Neural-network predictions for known or invented materials (not first-principles results).

Within ML-r²SCAN, Sc2N [P-3m1] is found to have a rms Fermi velocity of 3.12 ×10⁵ m/s.
Within ML-r²SCAN, Zr2Pd5Si [Pbam] is found to have a rms Fermi velocity of 2.50 ×10⁵ m/s.
Within ML-r²SCAN, Ca2Ga3Ir2Si [Cm] is found to have a rms Fermi velocity of 5.72 ×10⁵ m/s.
Cu8Ga2V [Immm] was studied in ML-r²SCAN, where its rms Fermi velocity equals 4.27 ×10⁵ m/s.
Within ML-r²SCAN, YPtZn [Pnma] is found to have a rms Fermi velocity of 4.99 ×10⁵ m/s.
Cu2Ga3Pd [Pmc21] was studied in ML-r²SCAN, where its rms Fermi velocity equals 8.8 ×10⁵ m/s.
AlCrSi [P3212] was studied in ML-r²SCAN, where its rms Fermi velocity equals 2.34 ×10⁵ m/s.
Within ML-r²SCAN, Co27Cu2Ge4Ni18Ti3V6 [Fmmm] is found to have a rms Fermi velocity of 2.14 ×10⁵ m/s.
CPt7Sb2 [I4/mmm] was studied in ML-r²SCAN, where its rms Fermi velocity equals 4.79 ×10⁵ m/s.
P2Ru2Se [P21/c] was studied in ML-r²SCAN, where its rms Fermi velocity equals 3.07 ×10⁵ m/s.
Within ML-r²SCAN, Sc5Cu4Hf [P4/mmm] is found to have a rms Fermi velocity of 3.75 ×10⁵ m/s.
Within ML-r²SCAN+rVV10, AgN4Sr3 [Immm] is found to have a rms Fermi velocity of 3.10 ×10⁵ m/s.
SrCaNi10 [Pmmm] was studied in ML-r²SCAN, where its rms Fermi velocity equals 3.30 ×10⁵ m/s.
Within ML-r²SCAN, MoRh2Ta [P4/mmm] is found to have a rms Fermi velocity of 6.65 ×10⁵ m/s.
Within ML-r²SCAN, Ba7Ge7Hf [Cmcm] is found to have a rms Fermi velocity of 2.55 ×10⁵ m/s.
Within ML-r²SCAN, Cu4In3Tm [Pmm2] is found to have a rms Fermi velocity of 8.2 ×10⁵ m/s.
Within ML-r²SCAN, Pd5Sc4Sr [P4/mmm] is found to have a rms Fermi velocity of 5.52 ×10⁵ m/s.
Ca2Ga3MgPt4 [P-4m2] was studied in ML-r²SCAN, where its rms Fermi velocity equals 6.06 ×10⁵ m/s.
Within ML-r²SCAN, CuLa2NiSi4 [Amm2] is found to have a rms Fermi velocity of 5.02 ×10⁵ m/s.
AuIrMg3PdZr3 [P-6] was studied in ML-r²SCAN, where its rms Fermi velocity equals 3.54 ×10⁵ m/s.
InS7Sb4 [Cm] was studied in ML-r²SCAN+rVV10, where its rms Fermi velocity equals 3.83 ×10⁵ m/s.
Within ML-r²SCAN, Ca2Ag2Zn [C2/m] is found to have a rms Fermi velocity of 5.38 ×10⁵ m/s.
Within ML-r²SCAN, Ga2In6NZr12 [P-3] is found to have a rms Fermi velocity of 2.17 ×10⁵ m/s.
AlAu6Ba2Ga [C2/m] was studied in ML-r²SCAN, where its rms Fermi velocity equals 6.12 ×10⁵ m/s.